Estimated by a model fitted to DFT

Calculations on Ga on the Al site next to vanadium in an interstitial position in AlN (aluminum nitride) with ML-estimated HSE (remark: shallow levels aren't counted) yield a (2+/+) double donor level above the valence band of 2.73 eV.
With estimated HSE, we obtain for N on C's site next to Na on C's site in 4H-SiC [P63mc] (remark: shallow levels aren't counted) a (3+/2+) triple donor level above the valence band of 0.32 eV.
With ML-estimated HSE, we obtain for Te on the O site next to Zn on the Ga site (Te_O–Zn_Ga) in β-gallium(III) oxide [No. 12] an E_bind for Te_O•••• + Zn_Ga′ ⇌ (Te_O-Zn_Ga)••• (isolated defects minus complex) of 2.4 eV.
With ML-HSE, we obtain for Mn on the In site next to Zn on the In site (Mn_In–Zn_In) in bixbyite indium(III) oxide [No. 206] an E_bind for neutral defects (isolated defects minus complex) of 1.24 eV.
With ML-estimated HSE, we obtain for Ag on Hf's site next to Zr on Hf's site in monoclinic HfO2 [P21/c] an E_bind for Fermi level at the host's own trapped hole's level (isolated defects minus complex) of -0.01 eV.
With surrogate HSE, we obtain for F on the O site next to Be in an interstitial position (F_O–Beᵢ) in rhombohedral perovskite LAO an E_bind for F_O• + Beᵢ× ⇌ (F_O-Beᵢ)• (isolated defects minus complex) of 0.3 eV.
With ML-estimated r²SCAN, we obtain for vacancy-assisted diffusion of substitutional Pd on Rh sites in Rh (rhodium metal) a migration barrier of 1.85 eV.
With ML-HSE, we obtain for Ba on the Ga site next to Ca on the Ga site (Ba_Ga–Ca_Ga) in GaN (gallium(III) nitride) an E_bind for neutral defects (isolated defects minus complex) of 0.88 eV.
Calculations on a vacancy of O next to interstitial N in alpha-quartz SiO2 [P3221] with estimated HSE (remark: shallow levels aren't counted) yield a (2+/+) double donor level above the valence band of 0.45 eV.
Calculations on Mg on the Cd site next to Na on the Cd site (Mg_Cd–Na_Cd) in CdTe (cadmium telluride) with estimated HSE yield an E_bind for Mg_Cd× + Na_Cd′ ⇌ (Mg_Cd-Na_Cd)′ (isolated defects minus complex) of 0.03 eV.
With ML-HSE, we obtain for Ge on the In site next to La on the In site (Ge_In–La_In) in CuAu-I ordered InGaAs₂ (an ordered alloy) an E_bind for Ge_In• + La_In× ⇌ (Ge_In-La_In)• (isolated defects minus complex) of 0.09 eV.
Calculations on Feᵢ migration in wurtzite beryllia [No. 186] (1+ charge state) with surrogate HSE yield a migration barrier of 0.93 eV.
With ML-estimated HSE, we obtain for Zr on the Ga site next to the Ga self-interstitial (Zr_Ga–Gaᵢ) in monoclinic InGaZnO₄ (IGZO) [No. 10] (an ordered alloy) (remark: shallow levels aren't counted) a (2+/0) transition level above the valence band of 2.9 eV.
With ML-HSE, we obtain for F on the O site next to N in an interstitial position (F_O–Nᵢ) in rutile titania [No. 136] an E_bind for F_O• + Nᵢ• ⇌ (F_O-Nᵢ)•• (isolated defects minus complex) of 0.06 eV.
Calculations on Se on O's site next to Si on La's site in hexagonal La2O3 [P-3m1] with ML-estimated HSE yield an E_bind for Se_O× + Si_La• ⇌ (Se_O-Si_La)• (isolated defects minus complex) of 1.14 eV.
Calculations on Cd on Ge's site next to Ga on Ge's site in diamond-cubic Ge [Fd-3m] with ML-estimated HSE yield an E_bind for Cd_Ge′′ + Ga_Ge′ ⇌ (Cd_Ge-Ga_Ge)′′′ (isolated defects minus complex) of -0.88 eV.